Surrogate-model predictions

ML-r2SCAN+rVV10 gives R-3m NaLuS2(10-14) on I4mm Pb2ZrTiO6(110) [perovskite (100)] a work of separation per unit area of 1.56 J/m^2. ML-r2SCAN+rVV10 gives Pm-3m FeNi3(111) on Fd-3m ScNi2(111) a work of separation per unit area of 4.7 J/m^2.